Learned estimates of DFT results for known or invented materials (not simulated directly)

## intermetallic CaTiRh (space group P4/nmm, tetragonal)
ML-r²SCAN results
wavelength (dip in reflectance): 481 nm